Task: estimate the ML-DFT-PBEsol result for hexagonal Sc3TiN2 (P6_3/mmc, #194).
Answer: electron-phonon resistivity at 300 K 53 uOhm cm

Task: estimate the ML-DFT-r2SCAN result for orthorhombic La4GeSb6Ir (Fmmm, #69).
Answer: electron-phonon resistivity at 300 K 92 uOhm cm

Task: estimate the ML-DFT-r2SCAN result for trigonal In2S (P-3m1, #164).
Answer: electron-phonon resistivity at 300 K 39.4 uOhm cm

Task: estimate the ML-PBEsol + SOC result for Ta3Ru (R-3).
Answer: electron-phonon resistivity at 300 K 21.2 uOhm cm

Task: estimate the ML-DFT-PBEsol result for tetragonal MnAu7Si2 (I4/mmm, #139).
Answer: electron-phonon resistivity at 300 K 15.4 uOhm cm

Task: estimate the ML-DFT-r2SCAN result for Sc4GaBiN (Cmcm).
Answer: electron-phonon resistivity at 300 K 84 uOhm cm

Task: estimate the ML-DFT-r2SCAN result for hexagonal Ag3Pt (P6_3/m, #176).
Answer: electron-phonon resistivity at 300 K 3.59 uOhm cm

Q: What does ML-PBEsol + SOC give for AuSc (Pnma)?
A: The electron-phonon resistivity at 300 K is 51 uOhm cm.